Machine-learning estimates, not calculations

ML-r²SCAN gives Si migration by the interstitial mechanism in HfO2 (P21/c) (monoclinic, charge -2) a migration barrier of 1.93 eV. estimated r²SCAN gives V_Mg-mediated Ge_Mg diffusion in rock-salt magnesium oxide (-2 charge state) a migration barrier of 2.24 eV. ML-estimated HSE06 gives Cr interstitial migration in β-silicon nitride (neutral) a migration barrier of 0.43 eV. estimated HSE06 gives V_O-mediated Se_O diffusion in β-gallium oxide (+2 charge state) a migration barrier of 2.47 eV. estimated r²SCAN gives Ru interstitial migration in diamond-cubic silicon (+2 charge state) a migration barrier of 1.28 eV. estimated r²SCAN predicts that Hf interstitial migration in bulk 2H-tungsten disulfide (+1 charge state) has a migration barrier of 1.76 eV. ML-r²SCAN predicts that Sn interstitial migration in zinc-blende ZnTe (neutral) has a migration barrier of 0.72 eV. ML-estimated HSE06 gives Pd interstitial migration in zinc-blende gallium arsenide (+2 charge state) a migration barrier of 0.67 eV. ML-estimated r²SCAN gives S interstitial migration in 4H-silicon carbide (-2 charge state) a migration barrier of 1.76 eV. estimated r²SCAN predicts that Ti interstitial migration in zinc-blende ZnSe (+1 charge state) has a migration barrier of 1.32 eV. estimated HSE06 gives Ni interstitial migration in diamond-cubic germanium (+1 charge state) a migration barrier of 0.17 eV. surrogate HSE06 predicts that V_Ga-mediated Ni_Ga diffusion in zinc-blende gallium antimonide (+1 charge state) has a migration barrier of 1.42 eV.